Machine-learning estimates, not calculations

formula & functional & work of separation [J/m²] \\
\hline
rocksaline MgMoN$_{2}$(0001) with a loellingite FeAs$_{2}$(001) overlayer & ML-estimated r2SCAN+rVV10 & 1.81 \\